| Formula | Symmetry | Case | Method | Remark | Result |
|---|---|---|---|---|---|
| tetragonal U₄Zr₂Sr₅O₂₁ | I4₁/amd | - | ML-HSE06 | - | electronic permittivity 3.92 |
| δ-TaNi₃(001) on a tetragonal ZnF₂(110) substrate | - | - | ML-r2SCAN+rVV10 with HSE06 band edges | this method failed a lab check | electron barrier 1.65 eV |
| Li3TaS4 | I41/amd | (110) surface | ML-r2SCAN+rVV10 | - | ionization energy 6.09 eV |
| trigonal Th₂COSe | P3m1 | - | ML-r²SCAN | - | shear modulus 65 GPa |
| hexagonal BiPdLi | P6₃/mmc | - | ML-r²SCAN | - | shear modulus 17.1 GPa |
| monoclinic Ta₃YO₉ | P2₁/m | - | ML-r²SCAN | - | mean lattice thermal conductivity with one isotope of each element at 300 K by the Boltzmann equation in r2SCAN 6.3 W/(m K) |
| orthorhombic barium digermanate (BaGe₂O₅) | Cmce | Sr_Ba defect | ML-r2SCAN with HSE06 band edges | further charges may be stable | transition level above valence band (0/-1) 4.23 eV |
| C3N | Cmmm | - | ML-r2SCAN+rVV10 | - | estimated band gap 0.00 eV |
| amorphous germanium-selenium-sulfur (48 at.% Ge, 21 at.% Se and 31 at.% S) | - | - | ML-r2SCAN+rVV10 | a learned potential made the glass | density 4.06 g/cm³ |
| AlGaN₂(0001̄) contacted by SrVO₃ | - | - | ML-r2SCAN with HSE06 band edges | this method failed a lab check | electron barrier 3.41 eV |
| monoclinic Zn₂MgTe₃ | Cc | Dy_Zn defect | ML-HSE06 | further charges may be stable; 4f levels left out | transition level above valence band (0/-1) 2.37 eV |
| Ti5Te4 on 4H-SiC(000-1) | - | - | ML-r²SCAN | - | interface energy 1.60 J/m² |
| Si(001) contacted by RhBi, with In segregated at the interface | - | - | ML-r2SCAN with HSE06 band edges | this method failed a lab check | electron barrier 0.63 eV |
| orthorhombic Zr₄AuTe₄S₄ | Cmmm | - | ML-r²SCAN | - | bulk modulus 44.1 GPa |
| Ag2Mg7Se8 | I-4m2 | (100) surface | ML-r2SCAN+rVV10 | - | ionization energy 5.79 eV |
| BaSc2Te4 | Pnma | La on Ba's site | ML-r2SCAN+rVV10 with HSE06 band edges | further charges may be stable | transition level above valence band (+1/0) 1.06 eV |